{"compound": "Lu₂Mg₃SbNO₂", "space_group": "Cmmm", "method": "ML-r²SCAN+rVV10", "plasma frequency [eV]": 2.79}
{"compound": "Tl₃Zr₂InF₉", "space_group": "P-3m1", "method": "ML-DFT (r2SCAN)", "plasma frequency [eV]": 1.77}
{"compound": "MgAlZn₄", "space_group": "Cmcm", "method": "ML-DFT (r2SCAN)", "plasma frequency [eV]": 6.72}
{"compound": "ScZnInTe", "space_group": "Cmcm", "method": "ML-DFT (r2SCAN)", "plasma frequency [eV]": 3.11}
{"compound": "Y₁₈Cu₁₅Bi₂Ru", "space_group": "R-3", "method": "ML-DFT (r2SCAN)", "plasma frequency [eV]": 2.37}
{"compound": "Sc₆ZnSb₂", "space_group": "P-62m", "method": "ML-DFT (r2SCAN)", "plasma frequency [eV]": 2.03}
{"compound": "Pd₉CuAl₂", "space_group": "P4/mmm", "method": "ML-DFT (r2SCAN)", "plasma frequency [eV]": 4.56}
{"compound": "ordered Ba₀.₅Sr₀.₅MgIn", "space_group": "P-3m1", "method": "ML-DFT (r2SCAN)", "plasma frequency [eV]": 2.97}